## Ta2NiSe6 homobilayer
ML-r²SCAN+rVV10 results
remark: this method failed a lab check
W_sep: 0.34 J/m^2

## amorphous Mg63Al20Si17 oxide
ML-HSE06 hybrid DFT results
remark: a learned potential made the glass
predicted band gap Eg including band-tail states: 4.8 eV

## amorphous SiO2/HfO2 with an oxide layer of 50% Lu and 50% Pa
ML-r2SCAN meta-GGA results
remark: a learned potential made the glass; this method failed a lab check; the HfO2 is largely crystalline
threshold voltage shift: -0.09 V

## amorphous La43Sb7S38Te12
ML-r²SCAN+rVV10 results
remark: a learned potential made the glass
density: 5.6 g/cm³

## CuBa2LiP2 (P-6m2)
ML-DD-RSH-CAM with spin-orbit coupling results
predicted energy gap: 1.0 eV

## melt-quenched amorphous Ga0.95Sr0.05O1.48
ML-r²SCAN+rVV10 results
remark: a learned potential made the glass
density: 5.2 g/cm³

## a-Cu0.54Ta0.25B0.21
ML-r2SCAN meta-GGA results
remark: a learned potential made the glass
density: 11.2 g/cm³

## CaPdCd (Pnma), neutral Ca vacancy, Ca-rich
ML-r2SCAN meta-GGA results
formation energy: 2.6 eV

## V2AlGeO8 (P-1)
ML-r²SCANh results
remark: without LO-TO splitting
highest-frequency Γ mode without LO–TO splitting: 897 cm-1

## fcc Cu (100) contact on cubic CsH (100)
ML-r²SCAN+rVV10 with HSE06 band edges results
remark: this method failed a lab check
electron Schottky barrier: 0.4 eV

## CuHgGe2GaTe5 (P2_1), La interstitial
an ML model of the study of a defect (r²SCAN+rVV10, against HSE06's band edges) results
remark: further charges may be stable
mid-gap defect formation energy in the most favourable chemical-potential limit: 3.0 eV

## LaScxIn1−xO3 (x = 0.5)/BaSnO3 heterojunction, pseudomorphic on PbHfO3(001)
an ML model of a dielectric-dependent hybrid + SOC results
remark: this method failed a lab check
VBM of the first layer relative to the second layer: 0.5 eV